These calculated values have been blurred a little, so none is exact

GaN in P63mc, In hopping via vacancies, wurtzite, on Ga's site, paired with a vacancy of Ga, charge -3; approximate r2SCAN; migration barrier (within the (0 0 1) plane): 1.83 eV
monoclinic HfO2 in P21/c, interstitial H atom next to Ta substituting for Hf; approximate HSE06; energy of the -1/-2 transition above the valence band top: 5.77 eV
In2O3 in Ia-3, interstitial Br diffusion, bixbyite, charge +1; approximate HSE06; activation energy for migration (in all three dimensions): 1.38 eV
Hf0.5Zr0.5O2 in hafnia's polar orthorhombic form, with Hf and Zr in alternate (001) planes, first-neighbour pair formed by the Ta-on-Hf substitution and the Ga_Hf substitutional defect; approximate HSE06; position of the -1/-2 level above the VBM: 5.02 eV
zinc-blende GaP, diffusing As interstitials in charge state +1; approximate r2SCAN; hopping barrier for long-range diffusion (in all three dimensions): 0.76 eV
hexagonal La2O3, substitutional Zr on the La site paired with a vacancy left by a missing La atom at nearest-neighbour distance; approximate HSE06 (remark: the host may rearrange around Zr_La–v_La(-4); Zr_La–v_La(-4) may not be converged); -3/-4 charge-state transition energy above the VBM: 5.79 eV
TaN, mobile interstitial C, WC-type; approximate r2SCAN; migration barrier (in all three dimensions): 2.99 eV
zinc-blende SiGe, vacancy left by a missing Ge atom adjacent to interstitial F, an ordered alloy; approximate HSE06 (remark: v_Ge–F_i(+1) can rearrange into a lower defect; v_Ge–F_i can rearrange into a lower defect; v_Ge(0) can rearrange into a lower defect; F_i(+1) can rearrange into a lower defect; F_i can rearrange into a lower defect); complex binding energy with E_F at the valence band's top: 2.12 eV
4H-SiC, complex formed by vanadium on the silicon site and boron on the silicon site; approximate HSE06 hybrid DFT; association energy (p-type limit, E<sub>F</sub> = E<sub>v</sub>, energy released on pairing): 0.52 eV
rutile SnO2, nearest-neighbor pair of a Zn_Sn substitution and Sb on the Sn site; approximate HSE06; transition level for 0/-1 relative to the VBM: 0.43 eV
Cu2O, Br_i in the -1 charge state, cuprite; approximate r2SCAN (remark: The lowest form's or the saddle's largest moves, in the smaller cell and then in HSE06, add up to over 0.8 Å, so HSE06's value is less sure); migration barrier (in all three dimensions): 1.01 eV
diamond cubic Si in Fd-3m, Au on Si's site next to interstitial vanadium (V, which isn't a vacancy); approximate HSE06 hybrid DFT; binding energy for E_F at midgap (positive if bound): 1.5 eV
ZrO2 in P21/c, tin hopping via vacancies, monoclinic, on Zr's site, paired with a vacancy of Zr, charge -4; approximate r2SCAN; migration barrier (along [0 0 1]): 1.99 eV
ZrSiO4, interstitial Li atom, q = +1, zircon-type; approximate r2SCAN; energy barrier for diffusion (excluding formation) (along [0 0 1]): 0.25 eV
zinc-blende GaAs in F-43m, Cu_Ga-O_As pair; approximate HSE06; binding energy with the Fermi level at mid-gap: 1.25 eV
α-Al2O3, C on O's site next to C on O's site; approximate HSE06 (remark: C_O–C_O(+4) may not be converged; the host may rearrange around C_O–C_O(+4); a level of C_O–C_O may be missing); position of the +4/+2 level above the VBM: 1.59 eV
tetragonal SrTiO3, Sc-on-Ti substitution in the first coordination shell of the Nb_Ti substitutional defect; approximate HSE06 (remark: sensitive to the host's soft mode; the perfect host can distort, which the reference lacks); energy lowering upon pairing, Nb_Ti(+1) + Sc_Ti(-1) → Nb_Ti–Sc_Ti(0): 0.07 eV
ZnO in P63mc, In(Zn) diffusing via V(Zn) with charge -1, wurtzite; approximate HSE06; migration enthalpy (within the (0 0 1) plane): 0.85 eV
diamond, W(i) with charge 0; approximate r2SCAN; migration barrier (in all three dimensions): 3.9 eV
bulk hexagonal BN, nearest-neighbour configuration of C on the N sublattice and the B_N substitutional defect; approximate HSE06 (remark: B_N(+1) may not be converged); reaction energy gain for B_N(+1) + C_N(0) → B_N–C_N(+1): 2.04 eV
crystalline InGaZnO4, with Ga and Zn ordered in rows, F_O-Li_Zn complex; approximate HSE06; +2/+1 level, VBM-referenced: -0.08 eV
β-Ga2O3, C_O-C_O pair; approximate HSE06 (remark: the host may rearrange around C_O(+2)); energy released by the reaction C_O(0) + C_O(+2) → C_O–C_O(+2): 3.74 eV
cubic Y2O3 in Ia-3, Ca on Y's site next to Hf on Y's site; approximate HSE06 (remark: at or just beyond a band edge in HSE06); transition level above valence band (-1/-2): 5.95 eV
zinc-blende GaSb, complex of Zn occupying one Ga site and substitutional Ga on the Sb site at nearest-neighbour separation; approximate HSE06 (remark: Ga_Sb(0) may not be converged); binding energy, neutral complex from neutral partners: 0.62 eV